{"formula": "TiCrIr2B2", "sg": "P-62m", "xc": "ML-r2SCAN", "shear modulus μ [GPa]": 157}
{"formula": "SrAg5(10-10) [P6/mmm] on a CaCO3(10-11) [R-3c] substrate", "xc": "ML-r²SCAN+rVV10 with HSE06 band edges", "remark": "this method failed a lab check", "n-type SBH [eV]": 2.45}
{"formula": "Cu2NiIn", "sg": "P4mm", "xc": "ML-r2SCAN", "estimated band gap [eV]": 0.00}
{"formula": "VNiP8", "sg": "P-31c", "xc": "ML-HSE06", "estimated band gap [eV]": 0.00}
{"formula": "Pt3In/Ga2AsSb(001)", "xc": "ML-r2SCAN", "interfacial energy [J/m^2]": 0.00}
{"formula": "PtTe2/Ge(110)", "xc": "ML-r2SCAN", "interfacial energy [J/m^2]": 0.56}
{"formula": "SrAgP(10-14) [P6_3/mmc] deposited on ZnS(110) [F-43m]", "xc": "ML-r²SCAN+rVV10 with HSE06 band edges", "valence band lineup (SrAgP measured from ZnS) [eV]": 2.17}
{"formula": "Sc5C4F", "sg": "I4/m", "xc": "ML-r2SCAN", "compression modulus [GPa]": 147}
{"formula": "Cr", "sg": "Im-3m", "case": "bismuth dissolved at low concentration", "xc": "ML-r2SCAN", "ΔH_sol (elemental solute reference) [eV]": 2.97}
{"formula": "glassy Si-Al-O-N (cation ratio Si:Al = 68:32, N/(N+O) = 0.13)", "xc": "ML-r²SCAN+rVV10", "remark": "a learned potential made the glass", "density ρ [g cm⁻³]": 2.56}
{"formula": "amorphous Si27Ag34Ge15Hf24", "xc": "ML-r2SCAN", "remark": "a learned potential made the glass", "ε(0)": 19.3}
{"formula": "BaTiO3(110) [P4mm] deposited on YOF(0001) [R-3m]", "xc": "ML-r²SCAN+rVV10 with HSE06 band edges", "valence band lineup (BaTiO3 measured from YOF) [eV]": 0.44}
{"formula": "Rb2UI2Br6F3", "sg": "R3m", "xc": "ML-r2SCAN", "ε∞": 3.45}
{"formula": "Sn3FeTe4", "sg": "C2/m", "xc": "ML-r²SCAN+rVV10", "me* [m0]": 0.63}
{"formula": "BeZnP4", "sg": "P4_1", "xc": "ML-r2SCAN", "hole mass [m0]": 0.61}
{"formula": "SrDyCuTe3", "sg": "Cmcm", "case": "copper interstitial migration, ion charge: 1, path: the easiest", "xc": "ML-HSE06 on a learned potential's paths", "migration barrier Em [eV]": 0.64}